Machine-learning estimates, not calculations

surrogate HSE gives the Sn_Si-Au_Si complex in Si (remark: shallow levels aren't counted) a transition level above valence band (+1/0) of 0.26 eV. surrogate HSE gives La on In's site next to Si on In's site in bixbyite In2O3 [Ia-3] a binding energy (positive if they attract) (La_In(+1) + Si_In(+1) → La_In–Si_In(+2)) of 0.48 eV. ML-HSE predicts that the Mg_Sn-In_Sn complex in rutile SnO2 [P4_2/mnm, no. 136] (remark: shallow levels aren't counted) has a transition level above valence band (0/-1) of 1.02 eV. ML-HSE gives Na on C's site next to interstitial C in 4H-SiC [P63mc] (remark: shallow levels aren't counted) a transition level above valence band (+2/+1) of 0.86 eV. ML-estimated HSE predicts that the Be_i-La_Hf complex in monoclinic HfO2 has a binding energy (positive if they attract) (La_Hf(-1) + Be_i(+2) → La_Hf–Be_i(+1)) of 0.7 eV. ML-predicted HSE predicts that the Ba_Ga-Ba_Ga complex in GaSb (remark: shallow levels aren't counted) has a transition level below conduction band (-1/-2) of 0.54 eV. ML-predicted HSE gives Na on Ga's site next to interstitial Li in wurtzite GaN [P63mc] a binding energy (positive if they attract) (between neutral defects) of 3.53 eV. estimated HSE predicts that Zn migration by the interstitial mechanism in Cu2O [Pn-3m] (cuprite, charge +2) has a migration barrier of 0.42 eV. ML-r²SCAN predicts that Br migration by the interstitial mechanism in AlN [P63mc] (wurtzite, charge +3) has a migration barrier of 2.03 eV. ML-estimated HSE gives Hf on Zn's site next to interstitial N in wurtzite ZnO [P63mc] a binding energy (positive if they attract) (Hf_Zn(+2) + N_i(0) → Hf_Zn–N_i(+2)) of 0.42 eV. surrogate HSE gives the Fe_i-Al_Mo complex in molybdenite (MoS2) [P6_3/mmc, no. 194] (remark: shallow levels aren't counted) a transition level above valence band (+1/0) of 0.03 eV. surrogate HSE predicts that Na on Ga's site next to Se on As's site in zinc-blende GaAs [F-43m] has a binding energy (positive if they attract) (between neutral defects) of 2.11 eV. surrogate HSE predicts that a vacancy of O next to interstitial C in α-Al2O3 [R-3c] has a binding energy (positive if they attract) (Fermi level at the conduction band's bottom) of 1.16 eV. ML-predicted HSE gives interstitial H next to interstitial Li in monoclinic ZrO2 [P21/c] a binding energy (positive if they attract) (H_i(-1) + Li_i(+1) → H_i–Li_i(0)) of 0.53 eV. ML-HSE gives the Na_i-Si_Hf complex in HfZrO4 [Pc, no. 7] (ordered alloy phase) a binding energy (positive if they attract) (Si_Hf(-2) + Na_i(+1) → Si_Hf–Na_i(-1)) of 1.11 eV. surrogate HSE predicts that the N_i-Be_Ga complex in β-Ga2O3 has a binding energy (positive if they attract) (Be_Ga(0) + N_i(+2) → Be_Ga–N_i(+2)) of 1.49 eV.